Compound & Space group & Method & Result \\
\hline
Au$_3$Ba$_6$Ga & P2$_1$/m & ML-DFT (r2SCAN) & DOS at E$_F$ 0.8 per eV per atom \\
AuBiLi & F$\bar{4}$3m & ML-DFT (r2SCAN) & A^U 0.7 \\
AuIn$_2$Pd$_9$ & P4/mmm & ML-DFT (r2SCAN) & elastic stiffness constant C$_{12}$ 153 GPa \\
Pd8SnBi2 & C2/m & ML-DFT (r2SCAN) & worst-axis resistivity scaling figure of merit ρ$_0$ × λ 20 ×10⁻¹⁶ Ω m² \\